# Surrogate-model predictions for real and hypothetical materials (not first-principles results)

Task: estimate the ML-r2SCAN meta-GGA result for Ag2FeNi3 [R-3m].
Answer: ω_p 5.5 eV

Task: estimate the ML-r2SCAN meta-GGA result for Zr3NpPu2Hf6 [C2/m].
Answer: ω_p 2.2 eV